Neural-network predictions for materials that may not exist (not simulated directly)

With ML-DD-RSH-CAM, we obtain for La on Ba's site in BaLa2SnS4 [C2221] (remark: further charges may be stable) a (0/-1) acceptor level above the valence band of 1.53 eV.
With ML-r²SCAN with HSE06 band edges, we obtain for a N<sub>O</sub> center in barium lanthanum bismuth oxide Ba<sub>2</sub>LaBiO<sub>6</sub> [No. 12] (remark: further charges may be stable) a (0/-1) acceptor level above the valence band of 2.03 eV.
With ML-r²SCAN with HSE06 band edges, we obtain for a N<sub>O</sub> center in O<sub>4</sub>ScY [No. 8] (remark: further charges may be stable) a (0/-1) acceptor level above the valence band of 2.56 eV.
With ML-r²SCAN with HSE06 band edges, we obtain for interstitial Al in Al3In2B5N10 [R-3m] (remark: further charges may be stable) a (0/-1) acceptor level above the valence band of 3.19 eV.
With ML-HSE06, we obtain for a Li<sub>Zn</sub> center in strontium zinc bismuth phosphide Sr<sub>2</sub>ZnBiP [No. 11] (remark: further charges may be stable) a (0/-1) acceptor level above the valence band of 0.00 eV.
With ML-HSE06, we obtain for C on O's site in Mg2ZnO3 [Cmc21] (remark: further charges may be stable) a (0/-1) acceptor level above the valence band of 3.28 eV.
With ML-r²SCAN+rVV10 with HSE06 band edges, we obtain for Cl on O's site in Sb2S6O21 [P-1] (remark: further charges may be stable) a (0/-1) acceptor level above the valence band of 2.89 eV.
With ML-r²SCAN with HSE06 band edges, we obtain for O on Sb's site in LiSbF6 [R-3] (remark: further charges may be stable) a (0/-1) acceptor level above the valence band of 4.62 eV.